Estimated by a model fitted to DFT

Ga substituting for O with Ge occupying one Al site as its nearest neighbour in theta-Al2O3 [C2/m] was studied in surrogate HSE06, where its binding energy for all-neutral constituents equals 3.65 eV.
Within ML-DFT-HSE06, vanadium at an interstitial site paired with a substitutional platinum impurity at the silicon site in 4H-SiC is found to have a pair binding energy for Pt_{Si}[0] + vanadium_{i}[2+] -> (Pt_{Si}–vanadium_{i})[2+] (positive = bound) of 1.67 eV.
The nearest-neighbour pair of the Be-on-Hf substitution and one Si atom in place of a host O atom in monoclinic HfO2 [P21/c] was studied in surrogate HSE06, where its pair binding energy for a Fermi level at the host's own trapped hole's level equals 3.3 eV.
A complex of Ti at a site normally held by Zr and In at a site normally held by Zr at nearest-neighbour separation in monoclinic ZrO2 was studied in estimated HSE06, where its neutral-state association energy equals 0.22 eV.
Ag on Si's site next to Ge on Si's site in silicon was studied in surrogate HSE06, where its complex binding energy for total charge 0 equals 0.11 eV.
Within ML-HSE06, the first-neighbour pair formed by one N atom in place of a host O atom and one Cr atom in an interstitial position in α-quartz SiO2 is found to have a binding energy of the complex formed via N_O(0) + Cr_i(+2) → N_O–Cr_i(+2) of 1.18 eV.